Estimates for ideal, clean interfaces

Task: estimate the ML-predicted r2SCAN+rVV10 result for P-3m1 Sb2Te(0001) deposited on F-43m BN(110) (remark: this method failed a lab check: work of separation).
Answer: W_sep 0.4 J/m^2

Q: What does ML-predicted r2SCAN+rVV10 give for the interface between Pt3Sn(111) and HfSiO4(101) (remark: this method failed a lab check: a work of adhesion's change between two substrates)?
A: The W_sep is 1.31 J/m^2.

Q: What does ML-predicted r2SCAN+rVV10 give for Sb(0001) on AlF3(11−20) (rhombohedral trifluoride structure) (remark: this method failed a lab check: a work of adhesion's change between two substrates)?
A: The W_sep is 0.23 J/m^2.

Task: estimate the ML-predicted r2SCAN+rVV10 result for Pmmn TaNi3(010) deposited on R-3m CsICl2(12-32) (remark: this method failed a lab check: work of separation).
Answer: W_sep 1.97 J/m^2

Q: What does ML-predicted r2SCAN+rVV10 give for Pnma Pt3Ge2(101) deposited on Fm-3m PtIn2(111)?
A: The W_sep is 1.73 J/m^2.

Q: What does ML-predicted r2SCAN+rVV10 give for P63/mmc Nb2GaC(0001) on I4/mmm Hf3Te2(001)?
A: The W_sep is 2.04 J/m^2.

Q: What does ML-predicted r2SCAN+rVV10 give for Pnma Sr3GeO(100) deposited on Fm-3m Cs2PbCl6(110)?
A: The W_sep is 1.78 J/m^2.

Task: estimate the ML-predicted r2SCAN+rVV10 result for C2/m Pt3Si(10-1) deposited on Pm-3m LaPb3(110).
Answer: W_sep 2.57 J/m^2

Task: estimate the ML-predicted r2SCAN+rVV10 result for In(101) on BeAl2O4(101) (olivine structure) (remark: this method failed a lab check: a work of adhesion's change between two substrates).
Answer: W_sep 0.71 J/m^2

Task: estimate the ML-predicted r2SCAN+rVV10 result for Fm-3m Rh(111) deposited on P42/mnm MgSb2O6(100) (remark: this method failed a lab check: work of separation).
Answer: W_sep 1.82 J/m^2

Q: What does ML-predicted r2SCAN+rVV10 give for Fm-3m Cu(100) deposited on P4/mmm TiAlN2(001) [rock salt (100)]?
A: The W_sep is 2.21 J/m^2.

Task: estimate the ML-predicted r2SCAN+rVV10 result for Pm-3m Ca3BiN(110) deposited on Pm-3m KTaO3(110).
Answer: W_sep 0.94 J/m^2

Q: What does ML-predicted r2SCAN+rVV10 give for Pa-3 PtP2(100) deposited on P21/c Ca3WO6(001)?
A: The W_sep is 1.9 J/m^2.

Q: What does ML-predicted r2SCAN+rVV10 give for P63/mcm Sc5Ge3(10-10) deposited on P4/nmm LaOCl(001) (remark: this method failed a lab check: work of separation)?
A: The W_sep is 0.8 J/m^2.

Q: What does ML-predicted r2SCAN+rVV10 give for Pm-3m AuZn(110) deposited on P-3m1 Ag2BaS2(10-11) (remark: this method failed a lab check: work of separation)?
A: The W_sep is 0.98 J/m^2.

Q: What does ML-predicted r2SCAN+rVV10 give for Cmcm TiSi2(010) deposited on Pnma TlF3(010) (remark: this method failed a lab check: work of separation)?
A: The W_sep is 4.89 J/m^2.